Every entry in this file is a machine-learned estimate of what the listed functional would return, not a calculated or measured result. Some random noise has been added.

With surrogate HSE06, the binding energy (cost of moving the two defects far apart, all species neutral) for a single Hf atom replacing Si and one Zn atom in place of a host Si atom side by side in SiGe, ordered as zinc blende (the real alloy is random) is 0.61 eV.
In the surrogate r2SCAN description of an overlayer of Ag(111) on B-ended TiB2(0001) (aluminium diboride structure) with B at 10.8 atoms per nm² at the buried interface (remark: not checked against measurements), the interfacial work of separation (both surfaces relaxed, impurity retained by the one that binds it more strongly) is 1.4 J/m2.
According to surrogate HSE06, the pair binding strength (energy by which the neutral pair lies below its separate neutral constituents) for a defect pair in Ge (Fd-3m) with a substitutional B atom next to a single Ni interstitial equals 1.21 eV.
Our surrogate r2SCAN estimate of the relaxed separation work for the Ag(111)/NiSi2(111) (fluorite structure) stack with O at 12.0 atoms per nm² between the layers (remark: not checked against measurements) is 0.2 J/m2.
Within surrogate r2SCAN, the interface segregation energy (referenced to the dopant inside the semiconductor, negative if the best interface site attracts it) for the Nb interstitial at an interface site in the Nb3Ge (A15)/SiGe(110) stack (remark: an idealized interface) comes to -2.40 eV.
Entry for substitutional Ge on the Si site paired with Sc on the Si sublattice at nearest-neighbour distance in silicon: surrogate HSE06 pairing energy (isolated neutral defects minus neutral pair, positive if bound) = -0.17 eV.
This section concerns a film of NiAl(110) on HfN(001) (rock salt structure) with 4.4 Ti atoms per square nanometre at the interface (remark: not checked against measurements), whose relaxed adhesion energy (work per area to split the interface, minimized over which surface keeps the impurity) in surrogate r2SCAN is 2.3 J/m2.
The table lists the surrogate r2SCAN bulk-to-interface transfer energy (dopant energy at the best interface site minus that in the semiconductor) for interstitial Pd at the interface of Ge(001) with an overlayer of Nb (remark: an idealized interface) as -1.8 eV.
The predicted pair binding strength (energy by which the neutral pair lies below its separate neutral constituents) for bulk 2H-MoS2 containing Si on the S sublattice and the Sc interstitial as nearest neighbours, using surrogate HSE06, is 1.5 eV.
